Surrogate-model predictions

{"formula": "Sr(111)/V-terminated A15-type V3Si(001) interface", "xc": "ML-predicted r²SCAN+rVV10", "remark": "this method has passed no lab check, and failed one on pairs that react", "ideal work of separation [J m⁻²]": 1.6}
{"formula": "fcc Pt(110) on an orthorhombic LaAsTe(101) substrate", "xc": "ML-predicted r²SCAN+rVV10", "remark": "this method failed a lab check: work of separation", "ideal work of separation [J m⁻²]": 2.4}
{"formula": "Im-3m Cs(100) on P4/nmm NaMgAs(101)", "xc": "ML-predicted r²SCAN+rVV10", "remark": "this method failed a lab check: work of separation", "ideal work of separation [J m⁻²]": 0.3}
{"formula": "Pm-3m TiIr3(110) on I-42d CuGaS2(101)", "xc": "ML-predicted r²SCAN+rVV10", "remark": "this method failed a lab check: work of separation", "ideal work of separation [J m⁻²]": 2.3}
{"formula": "Im-3m V(100) on I-42d AgAlSe2(101)", "xc": "ML-predicted r²SCAN+rVV10", "remark": "this method failed a lab check: work of separation", "ideal work of separation [J m⁻²]": 2.4}
{"formula": "tetragonal Mo2B(001) on a tetragonal Cu2WS4(001) substrate", "xc": "ML-predicted r²SCAN+rVV10", "remark": "this method failed a lab check: work of separation", "ideal work of separation [J m⁻²]": 2.3}
{"formula": "P63/mmc YCuO2(11-20) on Cmcm BaPdS2(110)", "xc": "ML-predicted r²SCAN+rVV10", "ideal work of separation [J m⁻²]": 1.2}
{"formula": "cubic MgPd(110) on a tetragonal TaO2(110) substrate", "xc": "ML-predicted r²SCAN+rVV10", "ideal work of separation [J m⁻²]": 1.6}
{"formula": "Fe(110)/fluorite-type CaF2(110) interface", "xc": "ML-predicted r²SCAN+rVV10", "remark": "this method failed a lab check: a work of adhesion's change between two substrates", "ideal work of separation [J m⁻²]": 0.6}
{"formula": "cubic Cs2PbCl6(100) on a rhombohedral Bi2Te2Se(0001) substrate", "xc": "ML-predicted r²SCAN+rVV10", "ideal work of separation [J m⁻²]": 0.1}
{"formula": "antifluorite Rh2P(111) on a β-Mn-type Mo3Al2C(110) substrate", "xc": "ML-predicted r²SCAN+rVV10", "ideal work of separation [J m⁻²]": 3.8}
{"formula": "C2/m CuAl(001) on Pm-3m Pd3Sn(100)", "xc": "ML-predicted r²SCAN+rVV10", "ideal work of separation [J m⁻²]": 4.7}